* RuAl(110) on AlN(11−20) (wurtzite structure): ML-r²SCAN+rVV10 with HSE06 band edges electron barrier 3.00 eV
* CeCu2LiP2 in P-3m1, trigonal: ML-r²SCAN predicted band gap 0.00 eV
* HgO32Sn15Ti8 in Cm, monoclinic: ML-HSE06 electronic permittivity 5.89
* V3Ge on top of CdSe (0001): ML-r²SCAN with HSE06 band edges (remark: this method failed a lab check) electron barrier -0.43 eV
* O9Si3SrTi in P-6c2, hexagonal, point defect V(Si)^0, Si-rich: ML-r²SCAN defect formation energy 13.02 eV
* AcBr3Sc in C2/m, monoclinic: ML-r²SCAN electronic permittivity by r2SCAN 6.76
* Ca3Fe4Ga4 in P-6m2, hexagonal: ML-r²SCAN plasma frequency 2.32 eV
* Pd (111) coating on rock salt-type LiCl (110): ML-r²SCAN+rVV10 with HSE06 band edges electron barrier 4.32 eV
* Ca18O18OsRe (10-10) in P-6m2, hexagonal: ML-r²SCAN+rVV10 surface energy 1.07 J/m2
* ML BiOCl contacted by Ti2CCl2: ML-r²SCAN+rVV10 unrelaxed work of separation 0.22 J/m²
* YPt2 on top of GaSb (001): ML-r²SCAN interface energy 0.32 J/m²
* Cu4O9P2 in Pnma, orthorhombic: ML-HSE06 predicted band gap 3.68 eV
* CoO6Sr2Te in P-1, triclinic, point defect V(Sr)^0, Sr-rich: ML-r²SCAN+U defect formation energy 8.50 eV
* FIr6Ta5 in Immm, orthorhombic: ML-r²SCAN shear modulus 122 GPa
* AlLa3Se6 (110) in Pnnm, orthorhombic: ML-r²SCAN surface energy 0.58 J/m2
* Mg3N7Sc5 in R3m, rhombohedral: ML-HSE06 predicted band gap 1.43 eV
* HfN3Ti2 (105) in Immm, orthorhombic: ML-r²SCAN work function 2.52 eV
* As2Ba6NP in R3, rhombohedral, Ba_As + As_Ba antisite pair, charge: 0: ML-r²SCAN+rVV10 energy to exchange two nearby atoms 4.28 eV
* Sc3Te in I-4, tetragonal, point defect V(Te)^0, Te-rich: ML-r²SCAN defect formation energy 4.26 eV
* SeTe5Zr4 in C2/m, monoclinic: ML-r²SCAN+rVV10 predicted band gap 0.00 eV
* Fe3GeLaNi in R3m, rhombohedral: ML-r²SCAN shear modulus 48.2 GPa
* BiCuO2 in P2_1/m, monoclinic, point defect N(O), in the growth that favours it most: ML-r²SCAN+rVV10 with HSE06 band edges (remark: further charges may be stable) formation energy with Fermi level in mid gap 3.01 eV
* a-SiO2/a-HfO2 interface with Ag–Ra oxide interlayer (cation ratio 75:25): ML-r²SCAN (remark: a learned potential made the glass; this method failed a lab check; the HfO2 is largely crystalline) threshold shift -1.114 V
* AlInSb2 in R3m, rhombohedral, point defect Mg(In), in the growth that favours it most: ML-r²SCAN+rVV10 with HSE06 band edges (remark: further charges may be stable) formation energy with Fermi level in mid gap 0.12 eV
* As2Se6Zn2 in R-3, rhombohedral: ML-r²SCAN+rVV10 mean electron mass 0.187 m_e
* TiAl3 on top of Si (110), with Mg segregated at the interface: ML-r²SCAN interface energy 0.99 J/m²
* BiS2V2 in P2_1/m, monoclinic, point defect v(V)^0, V-rich: ML-r²SCAN defect formation energy 1.78 eV
* ML ZrSe2 contacted by PdBi2: ML-r²SCAN+rVV10 unrelaxed work of separation 0.46 J/m²
* BiLaO3 (101) in Pnma, orthorhombic: ML-r²SCAN surface energy 0.53 J/m2
* Ag3NO3Se in R3c, rhombohedral, point defect C(N): ML-HSE06 (remark: further charges may be stable) transition level above valence band (0/-1) 1.15 eV
* AgIr(SO4)2 in C2/m: ML-r²SCANh predicted band gap 3.12 eV
* K4Se2SnTe2 in Pnma, orthorhombic, at 300 K: ML-r²SCAN isotopically pure lattice thermal conductivity 0.39 W/(m K)